Formula; Space group; Functional; Volumetric mass density [g cm⁻³]
AlNi2Ge3; #160; ML-r²SCAN; 6.70